{"formula": "CaZrO3 (calcium zirconium oxide)", "sg": "P2/c", "xc": "ML-r2SCAN, quasi-harmonic to first order", "r2SCAN-calculated average linear thermal expansivity at T = 300 K [ppm/K]": 7.9}
{"formula": "Er3Pt2Si3", "sg": "Cmcm", "xc": "ML-r2SCAN, quasi-harmonic to first order", "r2SCAN-calculated average linear thermal expansivity at T = 300 K [ppm/K]": 9.8}
{"formula": "Cs2KNa2ReO6", "sg": "C2/m", "xc": "ML-r²SCAN", "direction-averaged coefficient of linear thermal expansion (CLTE) at 300 K [ppm/K]": 22.8}
{"formula": "Mn3V9Ga2Cu12", "sg": "C2/m", "xc": "ML-r2SCAN, quasi-harmonic to first order", "r2SCAN-calculated average linear thermal expansivity at T = 300 K [ppm/K]": 12.8}
{"formula": "SrCaMg2O4", "sg": "P-1", "xc": "ML-r²SCAN", "direction-averaged coefficient of linear thermal expansion (CLTE) at 300 K [ppm/K]": 11.6}
{"formula": "Mg6Sc3Fe12B6Pd11", "sg": "P3m1", "xc": "ML-r2SCAN, quasi-harmonic to first order", "r2SCAN-calculated average linear thermal expansivity at T = 300 K [ppm/K]": 11.6}
{"formula": "NaLa2SbO6", "sg": "P6_3/mmc", "xc": "ML-r2SCAN, quasi-harmonic to first order", "r2SCAN-calculated average linear thermal expansivity at T = 300 K [ppm/K]": 10.2}
{"formula": "BeW6O12", "sg": "R3", "xc": "ML-r2SCAN, quasi-harmonic to first order", "r2SCAN-calculated average linear thermal expansivity at T = 300 K [ppm/K]": 3.6}